## CaIn2S4 (calcium indium sulfide) (Cccm, orthorhombic), Mg interstitial, in the growth that favours it most
ML-r²SCAN with HSE06 band edges results
remark: further charges may be stable
defect formation energy E^f for a mid-gap Fermi level: 0.61 eV

## CsAs2Se3 (Pnma, orthorhombic), F dopant on a Se site, in the growth that favours it most
ML-r²SCAN+rVV10 with HSE06 band edges results
remark: further charges may be stable
defect formation energy E^f for a mid-gap Fermi level: 0.94 eV

## Zn4Pd2S3O3 (C2/m), Al on Zn's site, in the growth that favours it most
ML-r²SCAN with HSE06 band edges results
remark: further charges may be stable
defect formation energy E^f for a mid-gap Fermi level: 1.72 eV

## Mg32OTe31 (P-43m, cubic), Te on the Mg site, in the growth that favours it most
ML-r²SCAN with HSE06 band edges results
remark: further charges may be stable
defect formation energy E^f for a mid-gap Fermi level: 1.90 eV

## Ta3LaO9 (Pnma, orthorhombic), Re dopant on a Ta site, in the growth that favours it most
ML-r²SCAN with HSE06 band edges results
remark: further charges may be stable
defect formation energy E^f for a mid-gap Fermi level: 0.51 eV

## ZrNBr (zirconium nitride bromide) (R-3m, rhombohedral), O dopant on a Br site, in the growth that favours it most
ML-r²SCAN+rVV10 with HSE06 band edges results
remark: further charges may be stable
defect formation energy E^f for a mid-gap Fermi level: 1.46 eV

## Mg10Te3As4Se13 (P-1, triclinic), Cu dopant on a Mg site
an ML model of the study of a defect (r²SCAN+rVV10, against HSE06's band edges, with one trapped carrier's self-interaction removed) results
remark: further charges may be stable
ΔE_f of the defect at midgap under optimal growth conditions for its formation: 0.27 eV

## ZrCuLuS4 (Imma, orthorhombic), Lu vacancy defect, in the growth that favours it most
ML-r²SCAN with HSE06 band edges results
remark: further charges may be stable
defect formation energy E^f for a mid-gap Fermi level: 2.34 eV

## Zn4SeS3 (R3m), interstitial F
an ML model of the study of a defect (r²SCAN, against HSE06's band edges) results
remark: further charges may be stable
ΔE_f of the defect at midgap under optimal growth conditions for its formation: 0.69 eV

## CdAlSbTe (R3m), interstitial H, in the growth that favours it most
ML-r²SCAN+rVV10 with HSE06 band edges results
remark: further charges may be stable
defect formation energy E^f for a mid-gap Fermi level: 1.78 eV

## MgBeSn2P4 (I-4), Li on Mg's site, in the growth that favours it most
ML-r²SCAN with HSE06 band edges results
remark: further charges may be stable
defect formation energy E^f for a mid-gap Fermi level: 0.60 eV

## LaAs2 (lanthanum diarsenide) (Cc, monoclinic), H interstitial, in the growth that favours it most
ML-r²SCAN with HSE06 band edges results
remark: further charges may be stable
defect formation energy E^f for a mid-gap Fermi level: 1.07 eV

## Y2O3 (yttrium oxide) (P-3m1, trigonal), Se interstitial, in the growth that favours it most
ML-r²SCAN with HSE06 band edges results
remark: further charges may be stable
defect formation energy E^f for a mid-gap Fermi level: 5.13 eV

## CdMg5O6 (C2/m, monoclinic), Si dopant on a Mg site, in the growth that favours it most
ML-r²SCAN with HSE06 band edges results
remark: further charges may be stable
defect formation energy E^f for a mid-gap Fermi level: 1.95 eV

## NbTa3Li4O12 (R3, rhombohedral), Ru dopant on a Nb site
an ML model of the study of a defect (r²SCAN, against HSE06's band edges) results
remark: further charges may be stable
ΔE_f of the defect at midgap under optimal growth conditions for its formation: -0.05 eV

## TlTaSe3 (Pnma), Se on Tl's site, in the growth that favours it most
ML-r²SCAN with HSE06 band edges results
remark: further charges may be stable
defect formation energy E^f for a mid-gap Fermi level: 0.76 eV

## CdAg2GeSe2S2 (C2, monoclinic), Cd vacancy defect, in the growth that favours it most
ML-r²SCAN with HSE06 band edges results
remark: further charges may be stable
defect formation energy E^f for a mid-gap Fermi level: 1.12 eV

## GaInO3 (P6_3/mmc, hexagonal), Sn dopant on an In site, in the growth that favours it most
ML-r²SCAN with HSE06 band edges results
remark: further charges may be stable
defect formation energy E^f for a mid-gap Fermi level: -1.42 eV

## Y2CaO4 (Cmcm, orthorhombic), interstitial Y, in the growth that favours it most
ML-r²SCAN with HSE06 band edges results
remark: further charges may be stable
defect formation energy E^f for a mid-gap Fermi level: -0.42 eV

## ZrO(CO3) (zirconyl carbonate) (P-1, triclinic), Gd dopant on a Zr site, in the growth that favours it most
ML-r²SCAN with HSE06 band edges results
remark: further charges may be stable
defect formation energy E^f for a mid-gap Fermi level: 0.13 eV

## Bi2Mg2Ba (P-3m1, trigonal), La dopant on a Ba site, in the growth that favours it most
ML-r²SCAN+rVV10 with HSE06 band edges results
remark: further charges may be stable
defect formation energy E^f for a mid-gap Fermi level: -0.20 eV

## GaScBa2Te5 (Cmc2_1, orthorhombic), Sc vacancy defect, in the growth that favours it most
ML-r²SCAN+rVV10 with HSE06 band edges results
remark: further charges may be stable
defect formation energy E^f for a mid-gap Fermi level: 1.53 eV

## Cs3Hg6Bi (R3m), Pb on Bi's site, in the growth that favours it most
ML-r²SCAN+rVV10 with HSE06 band edges results
remark: further charges may be stable
defect formation energy E^f for a mid-gap Fermi level: 0.20 eV

## In3AlP4 (P-43m), Ge on P's site
an ML model of the study of a defect (r²SCAN, against HSE06's band edges) results
remark: further charges may be stable
ΔE_f of the defect at midgap under optimal growth conditions for its formation: 0.77 eV